Machine-learning estimates for possibly hypothetical materials

ML-DFT-r2SCAN run on Hf2TeO6(001) slab in No. 15, from the bulk band edges finished: ionization energy = 6.18 eV
ML-DFT-HSE06 run on NiAg4TeO6(010) slab in No. 2, from the bulk band edges finished: ionization energy = 6.11 eV
ML-DFT-HSE06 run on Mg5TeO4(001) slab in No. 119, from the bulk band edges finished: ionization energy = 6.18 eV
ML-DFT-HSE06 run on CaBa4Te5(103) slab in No. 139, from the bulk band edges finished: ionization energy = 4.69 eV
ML-DFT-r2SCAN run on Zn3AlPS3 in Amm2, (111) surface, from the bulk band edges finished: ionization energy = 6.10 eV
ML-DFT-r2SCAN run on ZnIn2S4 (indium zinc sulfide) in No. 82, (100) surface, from the bulk band edges finished: ionization energy = 7.21 eV
ML-DFT-HSE06 run on InNaAs2O7(210) slab in No. 14, from the bulk band edges finished: ionization energy = 9.03 eV
ML-DFT-HSE06 run on Ti3ZrCa4O12(11-20) slab in No. 155, from the bulk band edges finished: ionization energy = 6.81 eV
ML-DFT-HSE06 run on BaCN2 (barium cyanamide) in No. 166, (01-12) surface, from the bulk band edges finished: ionization energy = 4.72 eV
ML-DFT-HSE06 run on Sn2(PO4)Cl (tin(II) chloride phosphate) in No. 63, (131) surface, from the bulk band edges finished: ionization energy = 6.35 eV
ML-r2SCAN+rVV10 run on GdF3 (gadolinium trifluoride) in No. 63, (001) surface, from the bulk band edges finished: ionization energy = 9.24 eV
ML-DFT-r2SCAN run on PbNb2O6 (lead metaniobate) in No. 162, (10-10) surface, from the bulk band edges finished: ionization energy = 5.75 eV
ML-r2SCAN+U run on FeNiO2(01-15) slab in No. 166, from the bulk band edges finished: ionization energy = 4.24 eV
ML-DFT-HSE06 run on β-bismuth tantalate(120) slab, from the bulk band edges finished: ionization energy = 7.43 eV
ML-r2SCAN+rVV10 run on Li2Nb4O11 in C2/m, (010) surface, from the bulk band edges finished: ionization energy = 7.29 eV
ML-DFT-r2SCAN run on WCo2Cr3Al2O18(110) slab in No. 136, from the bulk band edges finished: ionization energy = 7.96 eV
ML-r2SCAN+rVV10 run on Al2Ba3S6(001) slab in No. 15, from the bulk band edges finished: ionization energy = 5.37 eV
ML-r2SCAN+U run on SnV2O5 in P21/c, (10-1) surface, from the bulk band edges finished: ionization energy = 5.31 eV
ML-DFT-HSE06 run on YCuBaSeS2(130) slab in No. 63, from the bulk band edges finished: ionization energy = 4.50 eV
ML-DFT-r2SCAN run on Bi4Ta2O11 in P-1, (010) surface, from the bulk band edges finished: ionization energy = 5.52 eV
ML-DFT-HSE06 run on SnAuRb2(110) slab in No. 120, from the bulk band edges finished: ionization energy = 2.35 eV
ML-DFT-HSE06 run on PtK2(211) slab in No. 225, from the bulk band edges finished: ionization energy = 3.36 eV
ML-DFT-HSE06 run on BeAc2O4(001) slab in No. 12, from the bulk band edges finished: ionization energy = 5.85 eV
ML-DFT-HSE06 run on YInV2O8(001) slab in No. 119, from the bulk band edges finished: ionization energy = 8.87 eV